Estimates only: a machine-learned model predicted what each named method would give, and no value below is a calculation or measurement. Some random noise has been added.

Modelling an extra chlorine atom between lattice sites at the interface between Os (hcp) and Si (001) (remark: an idealized interface) with ML-predicted r²SCAN, one finds that the solute segregation energy (energy with the dopant at its preferred interface site less that with it in the semiconductor) is -3.4 eV.
Going by ML-predicted r²SCAN, the interface segregation energy for Hf5Si3 on Ge (001) with the Ga_Ge substitutional defect at the interface (remark: an idealized interface) should be -1.02 eV.
For the Ga–Co complex (Ga$_{\mathrm{Zn}}$–Co$_{\mathrm{i}}$) in ZnO, we find the ML-predicted HSE pairing energy (neutral pair from neutral constituents, energy cost of separating the pair) to be about 0.6 eV.
We consider an extra zinc atom between lattice sites at an interface site in the Ta2Si/Si (001) stack (remark: an idealized interface), for which the ML-predicted r²SCAN energy of segregation (dopant at the optimal interface site minus dopant in the semiconductor) is -1.80 eV.
The ML-predicted r²SCAN value of the segregation energy for antimony on a host lattice site at the interface of Si (111) with an overlayer of TiAl (remark: an idealized interface) is -0.6 eV.
The table lists the ML-predicted r²SCAN relaxed separation work (lower of the values for leaving the impurity on the film or on the substrate) for an interface holding an amount of nitrogen equivalent to 0.17 ML between Cr (110) and TiB (101) (FeB structure) (remark: not checked against measurements) as 3.5 J m⁻².
